Ir (111) on BaWO<sub>4</sub> (101) (scheelite structure)
functional: ML-r2SCAN+rVV10 with HSE06 band edges
n-type SBH: 3.18 eV